ML-r²SCAN+rVV10 predicts that a Ni₃N(0001)/ThTe(110) junction (remark: this method failed a lab check) has an ideal work of separation of 3.22 J/m².
ML-r²SCAN+rVV10 predicts that a cubic CsPbBr₃(100)/MoB(001) junction (remark: this method failed a lab check) has an ideal work of separation of 0.76 J/m².
ML-r²SCAN+rVV10 predicts that an Ag₃Sn(100)/RbSmSe₂(0001) junction, coincidence cell 2 (remark: this method failed a lab check) has an ideal work of separation of 0.30 J/m².
ML-r²SCAN+rVV10 gives a LaSF(001)/TaON(100) junction (remark: this method failed a lab check) an ideal work of separation of 1.09 J/m².
ML-r²SCAN+rVV10 predicts that a LaNbO₄(010)/NiMnSb(100) junction (remark: this method failed a lab check) has an ideal work of separation of 1.41 J/m².
ML-r²SCAN+rVV10 gives Im-3m Na(110) on C2/c GdNbO4(110) (remark: this method failed a lab check) an ideal work of separation of 0.80 J/m².
ML-r²SCAN+rVV10 gives an YCrO₃(100)/Si(110) junction (remark: this method failed a lab check) an ideal work of separation of 2.17 J/m².
ML-r²SCAN+rVV10 predicts that a CdF₂(110)/CaS(100) junction (remark: this method failed a lab check) has an ideal work of separation of 1.16 J/m².